Crystal & Functional & Volumetric mass density [g cm⁻³] \\
\hline
amorphous Y55Si24La21 oxide & an ML model of a learned potential & 4.88 \\
amorphous Si45Ta44Mg7Y4 oxide & an ML model of a learned potential & 4.64 \\
melt-quenched amorphous Ge$_{18}$Si$_{19}$Se$_{63}$ & an ML model of a learned potential & 3.62 \\
melt-quenched amorphous 58Al$_{2}$O$_{3}$-42Ta$_{2}$O$_{5}$ (mol%) & an ML model of a learned potential & 5.20 \\
amorphous Si91La9 oxynitride with 15% N & an ML model of a learned potential & 2.76 \\
melt-quenched amorphous Si$_{0.57}$Al$_{0.43}$O$_{1.654}$N$_{0.087}$ & an ML model of a learned potential & 2.49 \\
melt-quenched amorphous Si$_{0.51}$Al$_{0.27}$Hf$_{0.14}$Y$_{0.08}$O$_{1.195}$N$_{0.42}$ & an ML model of a learned potential & 3.65 \\
amorphous Ti46Si46Ta8 oxynitride with 14% N & an ML model of a learned potential & 3.58 \\
amorphous Ge18As50S27Se5 & an ML model of a learned potential & 3.88 \\
amorphous As31Ge10Ga17Te36S6 & an ML model of a learned potential & 4.98 \\
melt-quenched amorphous Ge$_{26}$As$_{20}$Si$_{12}$Se$_{42}$ & an ML model of a learned potential & 4.19 \\
amorphous Al63Sb37 oxide & an ML model of a learned potential & 3.81 \\
melt-quenched amorphous Ge$_{0.66}$Al$_{0.34}$O$_{1.331}$N$_{0.333}$ & an ML model of a learned potential & 3.56 \\
melt-quenched amorphous Ge$_{0.69}$Ta$_{0.27}$Y$_{0.04}$O$_{1.93}$N$_{0.123}$ & an ML model of a learned potential & 4.54 \\
amorphous La44Si30Sr26 oxynitride with 11% N & an ML model of a learned potential & 4.90 \\
melt-quenched amorphous As$_{29}$Sb$_{5}$Te$_{58}$Se$_{8}$ & an ML model of a learned potential & 5.45 \\
melt-quenched amorphous As$_{27}$Ge$_{7}$Te$_{51}$Si$_{15}$ & an ML model of a learned potential & 4.77 \\
amorphous Si40Mg35Ta16Al9 oxide & an ML model of a learned potential & 3.66 \\
amorphous La10As10S80 & an ML model of a learned potential & 2.85 \\
a-GeSrLaON (17.7 at.% Ge, 15.2 at.% Sr, 9.3 at.% La, 44.5 at.% O and 13.3 at.% N) & an ML model of a learned potential & 4.72 \\
melt-quenched amorphous Ge$_{23}$As$_{18}$Te$_{34}$Se$_{25}$ & an ML model of a learned potential & 4.79 \\
amorphous Si70Y16Al14 oxide & an ML model of a learned potential & 2.71 \\
melt-quenched amorphous Si$_{0.82}$Ta$_{0.18}$O$_{1.791}$N$_{0.199}$ & an ML model of a learned potential & 3.22 \\
amorphous Ge14Sb25Si10Se51 & an ML model of a learned potential & 4.56 \\